A neutral Co vacancy in La₇Al₈PdCo₂₄ [R32, rhombohedral] was studied in ML-DFT (r2SCAN), where its vacancy-induced change in total magnetic moment equals -0.828 μB. Within ML-r2SCAN+U, Bi2RuCrO6 [P1] (at 300 K) is found to have a lattice contribution to the thermal diffusivity of 1.36 mm²/s. Within ML-DFT (r2SCAN), Mg6In5Bi [Immm] is found to have a cohesive energy with SOC of 2.02 eV atom⁻¹. A neutral Ni vacancy in Ca2NiMoO6 [Fm-3m] (Ni-rich) was studied in ML-r2SCAN+U, where its ΔM_net equals 0.00 μB. Ba₃In₂ [P3̄m1, trigonal] was studied in ML-DFT (r2SCAN), where its intensity reflection coefficient at 450 nm equals 48.3 %. Within ML-r2SCAN+rVV10, Mg₄As₃Se [I4/mmm, tetragonal] is found to have a density of 4.18 g/cm^3. Within ML-r2SCAN+rVV10 shifted to the HSE06 gap, TlInOCl [R3m, rhombohedral] is found to have a refractive index n in the crystallographic c direction at λ = 589 nm of 2.56. MgInGaSe₄ [I4̄, tetragonal] was studied in ML-r2SCAN+rVV10, where its highest longitudinal-optic mode frequency at the Brillouin zone centre equals 312 cm^-1.